Approximate values from a learned model for known or invented materials (not simulated directly)

Task: estimate the ML-r²SCAN result for trigonal Zn-V-Fe compound ZnV3Fe8 [P3m1].
Answer: spin polarisation of current 17 %

Q: What does ML-r²SCAN give for tetragonal Mn-Cu compound Mn2Cu5 [P4/mbm]?
A: The spin polarisation of current is 32 %.

Q: What does ML-r²SCAN give for monoclinic Ca-Ir compound Ca3Ir5 [C2/c]?
A: The spin polarisation of current is 10 %.

Q: What does ML-r²SCAN give for Ti5Co3B2OsRh11 [P1]?
A: The spin polarisation of current is 2 %.

Task: estimate the ML-r²SCAN result for orthorhombic V-Ru-Ga compound V5Ru6Ga [Cmmm].
Answer: spin polarisation of current 26 %

Q: What does ML-r²SCAN give for tetragonal GeTaMnCo [P4mm]?
A: The spin polarisation of current is 38 %.

Q: What does ML-r²SCAN give for tetragonal Ba-Cu-Sn compound Ba5Cu2Sn [I4/mcm]?
A: The spin polarisation of current is 2 %.

Q: What does ML-r²SCAN give for Mn6RuPd [P4/mmm]?
A: The spin polarisation of current is -14 %.

Task: estimate the ML-r2SCAN+rVV10 result for monoclinic ordered MnTe1.5S0.5 [Pm].
Answer: spin polarisation of current 52 %

Q: What does ML-r²SCAN give for NbWNi14 [P4/mmm]?
A: The spin polarisation of current is 16 %.

Q: What does ML-r²SCAN give for rhombohedral Mg-Ir-Al compound Mg2Ir3Al [R-3m]?
A: The spin polarisation of current is 7 %.

Q: What does ML-r²SCAN give for monoclinic Cr-Rh-Sn compound Cr3RhSn4 [P2/m]?
A: The spin polarisation of current is 13 %.

Task: estimate the ML-r²SCAN result for Sm2CoIr2CuZn2 [Pmmn] (remark: 4f moments left out).
Answer: spin polarisation of current 21 %

Task: estimate the ML-r²SCAN result for orthorhombic Ti-Cr-Ag compound Ti6Cr5Ag [Immm].
Answer: spin polarisation of current -15 %

Q: What does ML-r²SCAN give for CoRh4Zn2Ga [P4/mmm]?
A: The spin polarisation of current is 41 %.

Q: What does ML-r²SCAN give for monoclinic Ir-Co-Au compound IrCoAu6 [C2/m]?
A: The spin polarisation of current is 40 %.